Machine-learned estimates follow: all values approximate what the named method would give, and none is a calculation or measurement. Some random noise has been added.

If surrogate r²SCAN+rVV10 is used for the Ag(001)/W2C(111) (ζ-Fe2N type) boundary decorated with S at 0.67 monolayer coverage (remark: this method has passed no lab check, and failed one on pairs that react), the resulting relaxed work of separation is 0.97 J m⁻².
In the case of the Pd(111)-on-MoO2(100) (tugarinovite type) interface carrying N at an areal density of 11.0 nm^-2 (remark: this method has passed no lab check, and failed one on pairs that react), the interfacial work of separation from surrogate r²SCAN+rVV10 is 0.4 J m⁻².
Checked the surrogate r2SCAN interfacial work of separation for Al3Sc(111)/MgF2(110) (rutile type) with 0.69 ML of S between film and substrate (remark: not checked against measurements) and got 0.4 J m⁻².
For reference, the surrogate r2SCAN relaxed separation work (lower of the values for leaving the impurity on the film or on the substrate) for the Ni(111)/Bi2O3(-101) (bismite type) boundary decorated with 1.2e15 atoms/cm² of C (remark: not checked against measurements) is 0.6 J m⁻².
The value we adopt for the surrogate r2SCAN work of separation (relaxed separated slabs minus the joined interface, per unit area, with the impurity on its preferred side) of Al(111) on Zr-terminated ZrB2(0001) (aluminium diboride type) with a sheet density of 4.9e14 Al atoms per cm² trapped beneath the film (remark: not checked against measurements) is 2.54 J m⁻².
Turning to RuAl(110) in contact with NiGe(011) (MnP type) across an interface containing 0.86 ML of B (remark: not checked against measurements), the surrogate r2SCAN relaxed work of separation (impurity left on the energetically preferred surface) amounts to 2.4 J m⁻².
Our surrogate r²SCAN+rVV10 estimate of the relaxed film-substrate work of separation for Sn(100) on B-terminated ScB2(0001) (aluminium diboride type) with 5.4 atoms of F per square nanometre trapped beneath the film (remark: this method has passed no lab check, and failed one on pairs that react) is 1.23 J m⁻².
What does surrogate r2SCAN give for the relaxed work of separation of a film of Cu(111) on HfO2(111) (baddeleyite structure) with 1.2e15 H atoms per square centimetre at the interface (remark: not checked against measurements)? about 0.2 J m⁻².
In the case of the TiAl(101)/HfO2(210) (polar orthorhombic hafnia structure) interface after the addition of H at a dose of 2.6e14 cm^-2 (remark: this method failed a lab check: a work of adhesion's change between two substrates), the separation energy per unit area (after relaxation, impurity kept on the side that minimizes the energy) from surrogate r²SCAN+rVV10 is 1.91 J m⁻².
[surrogate r²SCAN+rVV10] The work of adhesion (energy per area to part the interface into relaxed surfaces, leaving the impurity where the energy is lower) for B-terminated HfB2(0001) (aluminium diboride type) covered first with an amount of H equivalent to 0.88 ML and then with Al3Sc(111) (remark: this method has passed no lab check, and failed one on pairs that react) is 1.19 J m⁻².
Our surrogate r2SCAN estimate of the separation energy per unit area (after relaxation, impurity kept on the side that minimizes the energy) for Sn(100) bonded to V-terminated V2AlC(0001) (211 MAX type) with H impurities at 1.3e15 cm⁻² in between (remark: not checked against measurements) is 0.4 J m⁻².
System: the Au(001)/IrO2(110) (rutile type) boundary decorated with F at 0.56 monolayer coverage (remark: this method has passed no lab check, and failed one on pairs that react); functional: surrogate r²SCAN+rVV10; interfacial work of separation (both surfaces relaxed, impurity retained by the one that binds it more strongly): about 1.96 J m⁻².
Next is the CuZn(110)/CoSi(110) (FeSi type) interface after the addition of 1.0e15 P atoms per square centimetre (remark: not checked against measurements), where surrogate r2SCAN puts the work of separation (relaxed, with the impurity staying on whichever surface gives the lower energy) at 1.31 J m⁻².
